At the ML-r²SCAN+rVV10 level, Ba8Se4S3O (space group P4/nmm) shows an E_form of -2.44 eV per atom.

According to ML-r²SCAN+rVV10, Sr3SnSO3 (space group R-3) (temperature: 300) has an average LTC at 300 K excluding isotope scattering, from r2SCAN Boltzmann transport calculations of 3.16 W/(m·K).

At the ML-HSE level, C6H6OS4 (space group Cc) shows a predicted band gap E_g of 3.43 eV.

According to ML-r²SCAN+D3, melt-quenched amorphous Te-Sb-Si (15 at.% Sb and 11 at.% Si, balance Te) (remark: a learned potential made the glass) has an E_form of 0.05 eV per atom.

At the ML-r²SCAN level, a Zr5Si3/SiGe (100) stack shows an interfacial energy of 0.78 J m-2.

According to ML-r²SCAN, the CaEr3Sb4P2Pd12 (111) surface (space group Fm-3m) has a surface energy of 0.97 J m-2.

According to ML-r²SCAN+rVV10 with HSE06 band edges, Ca_Se in CaMg3Se4 (space group P-43m) (Δμ at the growth limit of lowest defect ΔH_f) (remark: further charges may be stable) has a formation energy with the Fermi level at midgap of 2.01 eV.

According to ML-r²SCAN+rVV10, amorphous Nb82Zr11Si7 oxide (remark: a learned potential made the glass) has an E_form of -2.93 eV per atom.

According to ML-r²SCAN, SrRh2PbBr12 (space group Cmce) has a predicted band gap E_g of 0.62 eV.

According to ML-GGA-PBEsol, Ni4Si3Sn2 (space group I4/mmm) has a B_0 of 106 GPa.

According to ML-r²SCAN+U, YFeCaO4 (space group P4/nmm) has a predicted band gap E_g of 2.48 eV.

At the ML-r²SCAN level, the Sn3PdMg (102) surface (space group P4/nmm) shows a surface energy of 0.55 J m-2.

According to ML-r²SCAN+rVV10, Pm-3m Ca3PN(110) on Pm-3m BaSnO3(110) (remark: this method failed a lab check) has a work of separation of 1.37 J m-2.

According to ML-r²SCAN+rVV10, GaPbBrCl2 (space group P21/m) has an electron band mass of 0.75 mₑ.

According to ML-r²SCAN+rVV10 with HSE06 band edges, Mg(0001) on NaCl(001) (rock salt structure) has an n-SBH of 2.61 eV.

According to ML-r²SCAN+rVV10, bilayer CuInAs2S6 (remark: this method failed a lab check) has a work of separation of 0.286 J m-2.